Output of a DFT surrogate for possibly hypothetical materials

Compound  Space group  Functional  Cohesion energy [eV atom⁻¹]
trigonal BaB4Hf3O13  P-3, #147  ML-DFT (r2SCAN)  7.18
monoclinic InAu2Ag2  C2/m, #12  ML-DFT (r2SCAN)  3.11
orthorhombic MnW2VB4  Pmm2, #25  ML-DFT (r2SCAN)  6.67
trigonal AuRh2Pt2Mg4  P-3m1, #164  ML-DFT (r2SCAN)  4.24